Estimates from a network trained on simulations for possibly hypothetical materials (not simulated directly).

With ML-DFT (r2SCAN), we obtain for the (110) surface of Ra3Ta2O8 (space group Pbcn) (from the bulk band edges) an ionization energy of 4.95 eV.

With ML-hybrid DFT (HSE06), we obtain for the (0 1 0) facet of Ba4Co3O10 (space group Cmce) (from the bulk band edges) an ionization energy of 4.54 eV.